Machine-learning estimates, not calculations

* tetragonal ZnSb2O6(100)/tetragonal Ca4P2O(001) stack: ML-r²SCAN+rVV10 ideal work of separation 1.78 J/m2
* cubic LaRh2(111)/cubic ZrRh3(100) stack: ML-r²SCAN+rVV10 ideal work of separation 3.32 J/m2
* hexagonal LaSeF(10-14)/cubic SrF2(110) stack: ML-r²SCAN+rVV10 ideal work of separation 0.86 J/m2
* cubic Pd13Te3(111)/trigonal Ti6O(0001) stack: ML-r²SCAN+rVV10 ideal work of separation 4.53 J/m2
* cubic Cu3Au(111)/tetragonal CoPt(100) stack: ML-r²SCAN+rVV10 ideal work of separation 3.19 J/m2
* Fm-3m Co2FeSi(110) on F-43m CdS(110): ML-r²SCAN+rVV10 (remark: this method failed a lab check: work of separation) ideal work of separation 1.7 J/m2
* tetragonal NbRu(101)/monoclinic NdNbO4(010) stack: ML-r²SCAN+rVV10 (remark: this method failed a lab check: work of separation) ideal work of separation 1.9 J/m2
* hexagonal Pt2Si3(0001)/rhombohedral KTbS2(0001) stack: ML-r²SCAN+rVV10 (remark: this method failed a lab check: work of separation) ideal work of separation 0.5 J/m2
* monoclinic Ca3WO6(001)/tetragonal K2MgH4(001) stack: ML-r²SCAN+rVV10 ideal work of separation 1.03 J/m2
* monoclinic CoGe(110)/rhombohedral KErS2(10-14) stack: ML-r²SCAN+rVV10 (remark: this method failed a lab check: work of separation) ideal work of separation 0.91 J/m2
* cubic ErSb(100)/tetragonal YVO4(110) stack: ML-r²SCAN+rVV10 (remark: this method failed a lab check: work of separation) ideal work of separation 0.82 J/m2
* cubic HfIr3(100)/cubic NdTe(100) stack: ML-r²SCAN+rVV10 ideal work of separation 3.16 J/m2
* orthorhombic CoGe2(110)/tetragonal Sm2O2Te(101) stack: ML-r²SCAN+rVV10 (remark: this method failed a lab check: work of separation) ideal work of separation 1.24 J/m2
* cubic PrMg(100)/cubic LaMg3(100) stack: ML-r²SCAN+rVV10 ideal work of separation 1.81 J/m2
* Pm-3n Nb3Au(111) on Pm-3m K3OI(100): ML-r²SCAN+rVV10 (remark: this method failed a lab check: work of separation) ideal work of separation 2.08 J/m2
* trigonal MgCl2(0001)/cubic MgSe2(110) stack: ML-r²SCAN+rVV10 ideal work of separation 0.16 J/m2
* tetragonal Nb5Se4(110)/orthorhombic InPO4(010) stack: ML-r²SCAN+rVV10 (remark: this method failed a lab check: work of separation) ideal work of separation 1.24 J/m2
* cubic Rh2P(100)/orthorhombic RuB2(110) stack: ML-r²SCAN+rVV10 ideal work of separation 4.74 J/m2
* hexagonal YB2(10-10)/cubic LiBr(110) stack: ML-r²SCAN+rVV10 (remark: this method failed a lab check: work of separation) ideal work of separation 0.71 J/m2
* cubic HfW2(111)/cubic Li2S(111) stack: ML-r²SCAN+rVV10 (remark: this method failed a lab check: work of separation) ideal work of separation 1.16 J/m2
* cubic ScPt3(111)/hexagonal ThNi2(0001) stack: ML-r²SCAN+rVV10 ideal work of separation 3.85 J/m2
* orthorhombic ZrGeTe4(010)/cubic Mg2Si(110) stack: ML-r²SCAN+rVV10 ideal work of separation 0.47 J/m2
* P4/mmm TiAl(101) on P-421c Pd4S(100): ML-r²SCAN+rVV10 ideal work of separation 4.68 J/m2
* orthorhombic Hf3AlN(001)/cubic LiI(111) stack: ML-r²SCAN+rVV10 (remark: this method failed a lab check: work of separation) ideal work of separation 0.88 J/m2
* P-3m1 CaMg2Sb2(0001) on Cmc21 Cs2S3(110): ML-r²SCAN+rVV10 ideal work of separation 0.36 J/m2
* TaN(11-20) (P-6m2)/orthorhombic V2C(110) stack: ML-r²SCAN+rVV10 ideal work of separation 5.03 J/m2
* cubic Cu(111)/tetragonal CuAlS2(110) stack: ML-r²SCAN+rVV10 (remark: this method failed a lab check: work of separation) ideal work of separation 1.24 J/m2
* tetragonal MoSi2(001)/orthorhombic AlInN2(010) [wurtzite (10-10)] stack: ML-r²SCAN+rVV10 (remark: this method failed a lab check: work of separation) ideal work of separation 2.84 J/m2
* tetragonal Ta5Si3(101)/monoclinic Ta2O5(100) stack: ML-r²SCAN+rVV10 (remark: this method failed a lab check: work of separation) ideal work of separation 2.26 J/m2
* tetragonal MnPt(110)/cubic YIr2(111) stack: ML-r²SCAN+rVV10 ideal work of separation 3.59 J/m2
* orthorhombic ZrSi(111)/rhombohedral RbHoO2(10-14) stack: ML-r²SCAN+rVV10 (remark: this method failed a lab check: work of separation) ideal work of separation 0.9 J/m2
* cubic Fe(110)/rhombohedral CuCrO2(1-102) stack: ML-r²SCAN+rVV10 (remark: this method failed a lab check: work of separation) ideal work of separation 1.9 J/m2